Surrogate-model predictions for known or invented materials.

ML-r2SCAN + SOC gives K₃PaSn₂S₆ (C2/m) a coefficient α of the linear-in-k spin splitting in the conduction band of 0.0000 eV Å.
ML-r2SCAN + SOC gives Ba₂HgSb₂ (Ibam) a coefficient α of the linear-in-k spin splitting in the conduction band of 0.0000 eV Å.